Properties predicted by machine learning for materials that may not exist.

ML-r2SCAN+rVV10 run on rhombohedral CuRhO2(10-14)/orthorhombic Sc2Se3(001) junction (remark: this method failed a lab check) finished: interfacial work of separation = 1.56 J/m²
ML-r2SCAN+rVV10 run on cubic SrO(100)/β-W(100) junction (remark: this method failed a lab check) finished: interfacial work of separation = 1.91 J/m²
ML-r2SCAN+rVV10 run on body-centered tetragonal In(001)/tetragonal YB4(001) junction (remark: this method failed a lab check) finished: interfacial work of separation = 2.18 J/m²
ML-r2SCAN+rVV10 run on rhombohedral CaPdF6(01-12)/cubic MgS(100) junction (remark: this method failed a lab check) finished: interfacial work of separation = 1.06 J/m²
ML-r2SCAN+rVV10 run on trigonal Se(10-10)/hexagonal Co(0001) junction (remark: this method failed a lab check) finished: interfacial work of separation = 2.22 J/m²
ML-r2SCAN+rVV10 run on zinc-blende ZnTe(110)/cubic Gd2O3(110) junction (remark: this method failed a lab check) finished: interfacial work of separation = 0.56 J/m²
ML-r2SCAN+rVV10 run on rhombohedral MgAl2Se4(0001)/cubic Lu2O3(110) junction (remark: this method failed a lab check) finished: interfacial work of separation = 0.39 J/m²
ML-r2SCAN+rVV10 run on zinc-blende AlSb(100)/orthorhombic MgSiN2(120) junction (remark: this method failed a lab check) finished: interfacial work of separation = 1.75 J/m²
ML-r2SCAN+rVV10 run on tetragonal Ta2Ni(211)/trigonal Si3N4(10-10) junction (remark: this method failed a lab check) finished: interfacial work of separation = 3.82 J/m²
ML-r2SCAN+rVV10 run on TiSi2(001) (Cmcm)/orthorhombic MoO3(100) junction (remark: this method failed a lab check) finished: interfacial work of separation = 1.59 J/m²
ML-r2SCAN+rVV10 run on Fm-3m TiN(100) on P63/mmc Mg(0001) (remark: this method failed a lab check) finished: interfacial work of separation = 1.01 J/m²
ML-r2SCAN+rVV10 run on cubic BP(100)/C49 ZrSi2(010) junction (remark: this method failed a lab check) finished: interfacial work of separation = 3.72 J/m²
ML-r2SCAN+rVV10 run on Pm-3m PdCu3(110) on P63mc AlN(0001)A (remark: this method failed a lab check) finished: interfacial work of separation = 2.76 J/m²
ML-r2SCAN+rVV10 run on fcc Ag(110)/cubic PbSe(100) junction (remark: this method failed a lab check) finished: interfacial work of separation = 1.01 J/m²
ML-r2SCAN+rVV10 run on tetragonal XeIF7(110)/cubic Li2S(111) junction (remark: this method failed a lab check) finished: interfacial work of separation = 0.52 J/m²
ML-r2SCAN+rVV10 run on monoclinic MgWO4(010)/tetragonal Ba2HfS4(001) junction (remark: this method failed a lab check) finished: interfacial work of separation = 0.70 J/m²